ML-HSE06 + spin-orbit coupling predicts that a CdMgS (12.5% Cd)/GaAsP (12.5% P) heterostructure, strained to GaAs (001) (remark: this method failed a lab check) has a VBM of the first layer relative to the second layer of -2.25 eV. ML-HSE06 + spin-orbit coupling gives an InGaAs (43.75% In)/GaPSb (81.25% Sb) heterostructure, strained to InP (001) (remark: this method failed a lab check) a VBM of the first layer relative to the second layer of -0.58 eV. ML-HSE06 + spin-orbit coupling predicts that an In0.6875Ga0.3125As0.4375Sb0.5625/InGaP (62.5% In) heterostructure, strained to In0.625Al0.375As (001) (remark: this method failed a lab check) has a VBM of the first layer relative to the second layer of 0.89 eV. ML-HSE06 + spin-orbit coupling predicts that an In0.4375Ga0.5625As0.5P0.5/InAlAs (93.75% In) heterostructure, strained to InP (110) (remark: this method failed a lab check) has a VBM of the first layer relative to the second layer of -0.26 eV. ML-HSE06 + spin-orbit coupling gives InAs0.625P0.375/AlP on InP(001) (remark: this method failed a lab check) a VBM of the first layer relative to the second layer of 0.56 eV. ML-HSE06 + spin-orbit coupling predicts that an AlAsSb (6.25% Sb)/GaAs0.5625P0.25Sb0.1875 heterostructure, strained to AlAs (001) (remark: this method failed a lab check) has a VBM of the first layer relative to the second layer of -0.60 eV. ML-HSE06 + spin-orbit coupling predicts that a ZnCdSe (62.5% Zn)/MgSeTe (6.25% Te) heterostructure, strained to Zn0.625Cd0.375Se (001) (remark: this method failed a lab check) has a VBM of the first layer relative to the second layer of 0.51 eV. ML-HSE06 + spin-orbit coupling predicts that an AlAsP (81.25% P)/SiGe (81.25% Ge) heterostructure, strained to GaAs0.375P0.625 (001) (remark: this method failed a lab check) has a VBM of the first layer relative to the second layer of -1.56 eV. ML-HSE06 + spin-orbit coupling predicts that a MgS/Al0.4375Ga0.5625As0.625P0.375 heterostructure, strained to InSb (001) (remark: this method failed a lab check) has a VBM of the first layer relative to the second layer of -1.86 eV. ML-HSE06 + spin-orbit coupling gives an In0.75Ga0.25As0.8125P0.1875/In0.5Al0.125Ga0.375P heterostructure, strained to GaAs (001) (remark: this method failed a lab check) a VBM of the first layer relative to the second layer of 0.70 eV. ML-HSE06 + spin-orbit coupling gives an InGaP (50% In)/AlGaAs (18.75% Al) heterostructure, strained to GaAs (001) (remark: this method failed a lab check) a VBM of the first layer relative to the second layer of -0.36 eV. ML-HSE06 + spin-orbit coupling gives an AlAsP (6.25% P)/Al0.8125Ga0.1875As0.875P0.125 heterostructure, strained to GaAs (001) (remark: this method failed a lab check) a VBM of the first layer relative to the second layer of -0.09 eV. ML-HSE06 + spin-orbit coupling predicts that a GaAsP (56.25% P)/InAlAs (18.75% In) heterostructure, strained to GaAs (001) (remark: this method failed a lab check) has a VBM of the first layer relative to the second layer of 0.22 eV. ML-HSE06 + spin-orbit coupling predicts that an InGaAs (12.5% In)/Ge heterostructure, strained to Si0.4375Ge0.5625 (001) (remark: this method failed a lab check) has a VBM of the first layer relative to the second layer of -0.50 eV. ML-HSE06 + spin-orbit coupling gives a HgCdSe (37.5% Hg)/Al0.25Ga0.75As0.5625Sb0.4375 heterostructure, strained to GaSb (110) (remark: this method failed a lab check) a VBM of the first layer relative to the second layer of -0.83 eV. ML-HSE06 + spin-orbit coupling gives an InGaAs (75% In)/AlAsP (6.25% P) heterostructure, strained to GaAs (001) (remark: this method failed a lab check) a VBM of the first layer relative to the second layer of 0.84 eV. ML-HSE06 + spin-orbit coupling predicts that a GaAs/SiGe (62.5% Ge) heterostructure, strained to Si0.25Ge0.75 (001) (remark: this method failed a lab check) has a VBM of the first layer relative to the second layer of -0.22 eV. ML-HSE06 + spin-orbit coupling gives an In0.3125Ga0.6875As0.375P0.625/SiSn (6.25% Sn) heterostructure, strained to Al0.25Ga0.75As (001) (remark: this method failed a lab check) a VBM of the first layer relative to the second layer of -0.20 eV. ML-HSE06 + spin-orbit coupling predicts that an InGaP (93.75% In)/Al0.5625Ga0.4375As0.125Sb0.875 heterostructure, strained to InP (001) (remark: this method failed a lab check) has a VBM of the first layer relative to the second layer of -0.96 eV. ML-HSE06 + spin-orbit coupling gives an InAs/In0.125Al0.75Ga0.125Sb heterostructure, strained to InAs0.25P0.75 (001) (remark: this method failed a lab check) a VBM of the first layer relative to the second layer of -0.46 eV. ML-HSE06 + spin-orbit coupling gives a GaAsSb (31.25% Sb)/InAlAs (6.25% In) heterostructure, strained to InP (001) (remark: this method failed a lab check) a VBM of the first layer relative to the second layer of 0.73 eV. ML-HSE06 + spin-orbit coupling predicts that a Si0.75Ge0.125Sn0.125/SiSn (12.5% Sn) heterostructure, strained to Si0.5Ge0.5 (001) (remark: this method failed a lab check) has a VBM of the first layer relative to the second layer of 0.11 eV. ML-HSE06 + spin-orbit coupling predicts that a GaAsP (50% P)/AlPSb (18.75% Sb) heterostructure, strained to AlAs0.9375P0.0625 (001) (remark: this method failed a lab check) has a VBM of the first layer relative to the second layer of 0.31 eV. ML-HSE06 + spin-orbit coupling gives an InGaP (43.75% In)/GaAsP (62.5% P) heterostructure, strained to GaAs (001) (remark: this method failed a lab check) a VBM of the first layer relative to the second layer of -0.29 eV. ML-HSE06 + spin-orbit coupling gives a HgCdS (43.75% Hg)/InP heterostructure, strained to GaSb (001) (remark: this method failed a lab check) a VBM of the first layer relative to the second layer of -0.47 eV. ML-HSE06 + spin-orbit coupling gives a Zn0.5625Mg0.4375S0.8125Se0.1875/In0.125Al0.875As0.0625P0.9375 heterostructure, strained to GaAs (001) (remark: this method failed a lab check) a VBM of the first layer relative to the second layer of -0.98 eV. ML-HSE06 + spin-orbit coupling gives an In0.5Ga0.5As0.9375P0.0625/In0.75Al0.25As0.25P0.75 heterostructure, strained to InP (001) (remark: this method failed a lab check) a VBM of the first layer relative to the second layer of 0.39 eV. ML-HSE06 + spin-orbit coupling predicts that CdS0.5625Se0.4375/Al0.75Ga0.25Sb on MgS0.3125Se0.6875(001) (remark: this method failed a lab check) has a VBM of the first layer relative to the second layer of -1.72 eV. ML-HSE06 + spin-orbit coupling gives a MgSTe (50% Te)/InAs0.1875P0.5Sb0.3125 heterostructure, strained to GaSb (001) (remark: this method failed a lab check) a VBM of the first layer relative to the second layer of -1.12 eV. ML-HSE06 + spin-orbit coupling gives a SiSn (9.375% Sn)/SiSn (12.5% Sn) heterostructure, strained to Si0.21875Ge0.78125 (110) (remark: this method failed a lab check) a VBM of the first layer relative to the second layer of -0.05 eV. ML-HSE06 + spin-orbit coupling gives a GaAsSb (12.5% Sb)/Al0.75Ga0.25As0.9375Sb0.0625 heterostructure, strained to AlAs0.5Sb0.5 (110) (remark: this method failed a lab check) a VBM of the first layer relative to the second layer of 0.42 eV. ML-HSE06 + spin-orbit coupling predicts that a MgSSe (12.5% Se)/SiGe (78.125% Ge) heterostructure, strained to Si0.625Ge0.375 (110) (remark: this method failed a lab check) has a VBM of the first layer relative to the second layer of -2.48 eV.